Surrogate-model predictions

GaSb (space group F-43m), interstitial W, q = +2, zinc-blende by ML-estimated r2SCAN => migration barrier 1.17 eV
germanium, complex of a Fe atom occupying a Ge site and an extra, interstitial F atom by estimated HSE06 (remark: shallow levels aren't counted) => transition level above valence band (+1/-1) 0.17 eV
MgO (space group Fm-3m), S on the O site beside Na at a Mg site by surrogate HSE06 (remark: shallow levels aren't counted) => thermodynamic charge transition level (+1/0) from the valence band 1.09 eV
α-Al2O3, complex of In substituting for Al and an In_Al substitution by estimated HSE06 (remark: shallow levels aren't counted) => transition level above valence band (0/-2) 7.53 eV